According to ML-HSE06+SOC, the interface of InGaAs (In fraction 0.375) with AlAsSb (Sb fraction 0.0625) (substrate: In₀.₆₂₅Ga₀.₃₇₅As(110)) (remark: this method failed a lab check) has a VBO (In₀.₃₇₅Ga₀.₆₂₅As − AlAs₀.₉₃₇₅Sb₀.₀₆₂₅) of 0.3 eV.